# Approximate values from a learned model for possibly hypothetical materials (not first-principles results)

compound, space group, functional, E_vac − EF [eV]
triclinic TaVSbTe6(201) surface, P-1, ML-r²SCAN+rVV10, 4.88